Surrogate-model predictions (not calculations).

With ML-r²SCAN, we obtain for La2AgC (#216) a bulk modulus B_0 of 61 GPa.

Calculations on the interface between TiPt8 and AlN(10-10) with ML-r2SCAN with HSE06 band edges (remark: this method failed a lab check) yield an n-SBH of 3.07 eV.

With ML-r²SCAN, we obtain for MgBe16Zn3Te20 (#82) a clamped-ion permittivity ε_∞ computed with the r2SCAN functional of 6.89.

Calculations on Ni(001) on Ti2N(101) (anti-rutile structure) with ML-r2SCAN+rVV10 (remark: this method failed a lab check) yield a work of separation W_sep of 3.88 J/m^2.

With ML-r2SCAN+rVV10 with HSE06 band edges, we obtain for N_Te in Ca5MgTe6 (#12) (in the growth that favours it most) (remark: further charges may be stable) an energy of defect formation with the Fermi level at the gap centre of 2.21 eV.

Calculations on a neutral O vacancy in Zn2V2O7 (P-1) (O-rich) with ML-r²SCAN yield a defect formation enthalpy ΔH_f of 3.57 eV.

With ML-r²SCAN, we obtain for copper(I) phosphide (#59) an electrical resistivity at 300 K of 21.3 μΩ·cm.

With ML-r²SCAN, we obtain for a La2Ti3O9(119) slab (#12) a surface formation energy of 1.11 J/m^2.

Calculations on Zr5GaSi3 (P63/mcm) with ML-r2SCAN, quasi-harmonic to first order yield a direction-averaged linear expansion coefficient α_L(300 K) computed with the r2SCAN functional of 8.0 ×10⁻⁶ K⁻¹.

With ML-r²SCAN, we obtain for one iridium and one silicon atom with their lattice sites swapped in ThCr2Si2-type LaIr2Si2 (charge: 0) a site-exchange energy for two neighboring atoms of 3.29 eV.

With ML-r²SCAN, we obtain for BaGaB4O8(OH)·H2O (#15) an enthalpy of formation of -2.32 eV atom⁻¹.

Calculations on the (10-10) surface of As2Te3 (P63) (from the bulk band edges) with ML-HSE yield an ionisation energy of 5.13 eV.